Crystal; Space group; System; Functional; Remark; Result
monoclinic SrLa7Al32Ge8Pt16; P2_1/m, monoclinic; -; ML-r2SCAN; -; formation energy with SOC -0.92 eV per atom
tetragonal IrCo3Te8; P-4, tetragonal; -; ML-r2SCAN+rVV10; -; formation energy with SOC -0.16 eV per atom
hexagonal In2SrAs2; P6_3/mmc, hexagonal; -; ML-r2SCAN+rVV10; -; mh* (∥ c) 0.092 m₀
cubic Sc4AgGd; F-43m, cubic; -; ML-r2SCAN; -; spin polarization ratio at the Fermi energy (absolute value) 21.5 %
trigonal ZrCs2F6; P-3m1, trigonal; -; ML-r2SCAN+SOC; -; k-linear spin-splitting coefficient of the valence band 0.0000 eV Å
monoclinic Pt5Ni5Ti2; C2/m, monoclinic; -; ML-r2SCAN; -; resistivity–mean free path product along the worst axis 18.9 ×10⁻¹⁶ Ω m²
monoclinic AgNaHPO3; C2, monoclinic; -; ML-r2SCAN+rVV10 and r2SCAN; -; k²_max (thickness-shear mode) 1.2 %
cubic Ba4Sb6O19; I23, cubic; Li_i, in the growth that favours it most; ML-r2SCAN with HSE06 band edges; further charges may be stable; formation energy E_f of the defect with charge +1 for a Fermi level at the top of the valence band -2.23 eV
trigonal PuScPdO6; P-31c, trigonal; -; ML-r2SCAN shifted to the HSE06 gap; -; optical absorption edge at 1 μm⁻¹ (direct transitions only) 2.19 eV
orthorhombic AlAuS2; Pccm, orthorhombic; -; ML-r2SCAN+rVV10 shifted to the HSE06 gap; -; linear absorption coefficient (direct transitions, 589 nm) 0.0 per μm
Mg2Si(111) [Fm-3m]/SiSe2(100) [Ibam] interface, coincidence cell 2; -; -; ML-r2SCAN+rVV10; -; interfacial dipole energy -0.48 eV
orthorhombic Zn4Sr; Imma, orthorhombic; -; ML-r2SCAN; -; rms Fermi velocity ⟨v_F²⟩^(1/2) 6.50 ×10⁵ m/s
trigonal PtZnTeO6; P-31c, trigonal; at 300 K; ML-r2SCAN; -; lattice thermal conductivity at a grain size of 100 nm 6.5 W/m-K
hexagonal AcF3; P6_3/mmc, hexagonal; -; ML-r2SCAN; -; Eg (r2SCAN, no SOC) 7.65 eV
C-terminated W2C(110) (ζ-Fe2N type) covered by Ta(110); -; -; ML-r2SCAN+rVV10; -; vertical distance across the interface 1.53 angstrom
orthorhombic IrCaSi2; Cmcm, orthorhombic; -; ML-r2SCAN; -; vibrational free energy F_vib at T = 298 K -3 meV per atom
monoclinic Ti6VCo2; C2/m, monoclinic; -; ML-r2SCAN+rVV10; -; largest sphere-integrated spin magnetic moment 1.25 μ_B
LiCuFeSnS4; I-4; -; ML-r2SCAN shifted to the HSE06 gap; -; index of refraction n for 589 nm light 3.04
orthorhombic MgBa3S4; Cmmm, orthorhombic; -; ML-r2SCAN+rVV10 and r2SCAN; -; total integrated IR intensity 3206 km/mol
tetragonal Ga2Mn5Ge; I4/mcm, tetragonal; -; ML-r2SCAN; -; DOS spin polarization at EF -14 %
Zr3Ti2Nb15Ge10C10; Pmmm; -; ML-r2SCAN; -; elastic modulus c12 132 GPa
cubic InNiCuY; F-43m, cubic; -; ML-r2SCAN; -; elastic modulus c11 142 GPa
tetragonal Cd3ZnTe4; I-42m, tetragonal; -; ML-r2SCAN+rVV10 and r2SCAN; -; binding energy E_pol of a hole polaron 13.5 meV
Mo5Si3(101) (W5Si3 type) covered by Pd(001); -; -; ML-r2SCAN+rVV10; this method failed a lab check; interfacial work of adhesion (bounded above by 2γ of the metal) 4.27 J m⁻²